Surrogate-model predictions

Compound; Method; Work of separation [J m-2]
P4/mmm MnPd(110) on Pm-3m FeCo(110); ML-predicted r2SCAN+rVV10; 3.8
hexagonal YB2(10-11) on an orthorhombic V3B4(001) substrate; ML-predicted r2SCAN+rVV10; 3.8